formula; method; remark; static k value
non-crystalline Al-Y-La-O-N (cation ratio Al:Y:La = 64:19:17, N/(N+O) = 0.3); ML-r2SCAN; a learned potential made the glass; 14.6
non-crystalline Ta₀.₄₂La₀.₃₂Si₀.₂₆Ox; ML-r2SCAN; a learned potential made the glass; 15.6
non-crystalline La₀.₄Si₀.₃₁Sr₀.₂₁Nb₀.₀₈Ox; ML-r2SCAN; a learned potential made the glass; 15.6
non-crystalline Ge–Sb–Te–Se (18 at.% Ge, 23 at.% Sb, 45 at.% Te and 14 at.% Se); ML-r2SCAN; a learned potential made the glass; 35.4
non-crystalline Si₀.₄₇In₀.₂₁Ti₀.₂Ca₀.₁₂Ox; ML-r2SCAN; a learned potential made the glass; 9.8
amorphous Si96Fe4 oxynitride with 22% N; ML-r2SCAN; a learned potential made the glass; 4.92
amorphous Si71Mg29 oxynitride with 50% N; ML-r2SCAN; a learned potential made the glass; 8.2
amorphous Ti92Al8 oxide; ML-r2SCAN; a learned potential made the glass; 29.6
amorphous Mg45Si25Hf16Sr14 oxide; ML-r2SCAN; a learned potential made the glass; 10.6
amorphous Zn39Sn32Hf15Sr14 oxide; ML-r2SCAN; a learned potential made the glass; 15.0
amorphous Cu56Nb44 oxide; ML-r2SCAN; a learned potential made the glass; 19.9
amorphous Bi86Al14 oxide; ML-r2SCAN; a learned potential made the glass; 23.4